YMgGe (I4/mmm), Ge and Mg on each other's sites, charge: 0
functional: ML-r²SCAN
formation energy of a close antisite pair: 2.60 eV

Hf5ZrC6 (C2/m), Zr and Hf on each other's sites, charge: 0
functional: ML-r²SCAN
formation energy of a close antisite pair: 0.18 eV

SnZnTe2 (I-42d, No. 122), Sn_Zn + Zn_Sn antisite pair, charge: 0
functional: ML-r²SCAN
formation energy of a close antisite pair: 0.87 eV

Ti4GeSi3 (P2_1/m, No. 11), Ge_Si + Si_Ge antisite pair, charge: 0
functional: ML-r²SCAN
formation energy of a close antisite pair: 0.00 eV

BaCs2SiO4 (P2_13, No. 198), Cs_Ba + Ba_Cs antisite pair, charge: 0
functional: ML-r²SCAN
formation energy of a close antisite pair: 0.92 eV

Ga3ScN4 (Cm, No. 8), Ga_Sc + Sc_Ga antisite pair, charge: 0
functional: ML-r²SCAN
formation energy of a close antisite pair: -0.62 eV

Sn3GaAu4Y2 (P-4m2, No. 115), Ga_Sn + Sn_Ga antisite pair, charge: 0
functional: ML-r²SCAN
formation energy of a close antisite pair: -0.12 eV

MgCN2 (R-3m), C and N on each other's sites, charge: 0
functional: ML-r²SCAN
formation energy of a close antisite pair: 3.24 eV

Y2PbTe4 (R-3m, No. 166), Y_Pb + Pb_Y antisite pair, charge: 0
functional: ML-r²SCAN
formation energy of a close antisite pair: 0.08 eV

Ba3Mn2Ag4Au6 (I41/amd), Ba and Au on each other's sites, charge: 0
functional: ML-r²SCAN
formation energy of a close antisite pair: 2.35 eV

TiAgLa (P6_3/mmc, No. 194), Ag_Ti + Ti_Ag antisite pair, charge: 0
functional: ML-r2SCAN+rVV10
formation energy of a close antisite pair: 0.30 eV

CoMnGe (Pnma, No. 62), Co_Mn + Mn_Co antisite pair, charge: 0
functional: ML-r²SCAN
formation energy of a close antisite pair: 1.36 eV

Sn4Au3Sr3 (I-43d, No. 220), Au_Sn + Sn_Au antisite pair, charge: 0
functional: ML-r2SCAN+rVV10
formation energy of a close antisite pair: 0.96 eV

Au3Al18Mn2Mg4 (C2, No. 5), Al_Mg + Mg_Al antisite pair, charge: 0
functional: ML-r²SCAN
formation energy of a close antisite pair: 0.48 eV

BaOsO3 (P21/c), Os and Ba on each other's sites, charge: 0
functional: ML-r²SCAN
formation energy of a close antisite pair: 5.96 eV

TaHfP2 (Imm2, No. 44), Ta_Hf + Hf_Ta antisite pair, charge: 0
functional: ML-r²SCAN
formation energy of a close antisite pair: 0.36 eV

MoSn2 (Pnma), Sn and Mo on each other's sites, charge: 0
functional: ML-r²SCAN
formation energy of a close antisite pair: 3.23 eV

ZnTh3O (Pm-3m, No. 221), Th_Zn + Zn_Th antisite pair, charge: 0
functional: ML-r²SCAN
formation energy of a close antisite pair: 2.55 eV

AlZr2N (R3m, No. 160), Al_Zr + Zr_Al antisite pair, charge: 0
functional: ML-r²SCAN
formation energy of a close antisite pair: 3.04 eV

Mn5H2F8 (C2/m, monoclinic), single H ↔ Mn site swap, charge: 0
functional: ML-r2SCAN+U
formation energy of a close antisite pair: 1.75 eV

Sr7MgO8 (P3m1, No. 156), Mg_Sr + Sr_Mg antisite pair, charge: 0
functional: ML-r²SCAN
formation energy of a close antisite pair: 0.76 eV

Ti2UAs2 (P4/nmm, No. 129), As_Ti + Ti_As antisite pair, charge: 0
functional: ML-r²SCAN
formation energy of a close antisite pair: 4.06 eV

ThGdTe6 (Amm2, No. 38), Th_Gd + Gd_Th antisite pair, charge: 0
functional: ML-r²SCAN
formation energy of a close antisite pair: 0.08 eV

TiNi4Zn3 (Cmmm), Ni and Zn on each other's sites, charge: 0
functional: ML-r²SCAN
formation energy of a close antisite pair: 0.27 eV

HfPt (P-3m1, No. 164), Hf_Pt + Pt_Hf antisite pair, charge: 0
functional: ML-r²SCAN
formation energy of a close antisite pair: 3.57 eV

InZn2Ni8 (C2/m, No. 12), Ni_In + In_Ni antisite pair, charge: 0
functional: ML-r²SCAN
formation energy of a close antisite pair: 0.09 eV

YMo2 (Fd-3m), Mo and Y on each other's sites, charge: 0
functional: ML-r²SCAN
formation energy of a close antisite pair: 2.49 eV

monoclinic WGd2O6, Gd_W + W_Gd antisite pair, charge: 0
functional: ML-r²SCAN
formation energy of a close antisite pair: 3.12 eV

TaInCo2Cu4Pt (Amm2), Cu and In on each other's sites, charge: 0
functional: ML-r²SCAN
formation energy of a close antisite pair: 0.22 eV

Ti4OP3 (Pm-3m, No. 221), P_O + O_P antisite pair, charge: 0
functional: ML-r²SCAN
formation energy of a close antisite pair: 2.49 eV

NiSnS2 (I4_1/acd, No. 142), Ni_Sn + Sn_Ni antisite pair, charge: 0
functional: ML-r²SCAN
formation energy of a close antisite pair: 2.14 eV

Cu2Bi2O2SeS (P4mm, No. 99), Bi_Cu + Cu_Bi antisite pair, charge: 0
functional: ML-r²SCAN
formation energy of a close antisite pair: 2.85 eV